A fitted model's guesses (not calculations).

P63/mmc Ti2AlC(0001) on Fd-3m C(110) was studied in ML-r2SCAN+rVV10 (remark: this method failed a lab check), where its work per unit area to separate the interface into two free surfaces equals 5.94 J m-2. Within ML-r²SCAN, Cu/Rh site exchange in Cu₃Ni₁₀Pt₅Rh₃Ti₃ (space group Pmmm) (charge: 0) is found to have a defect formation energy E_form of a closely spaced antisite pair of -0.28 eV. Cs₃Li₂MgPSSe (space group Pmn2₁) was studied in ML-rev-vdW-DF2, where its estimated band gap equals 1.43 eV. a VCoSi contact on AlGaN₂(0001) was studied in ML-r²SCAN, where its interface energy per unit area equals 2.30 J m-2.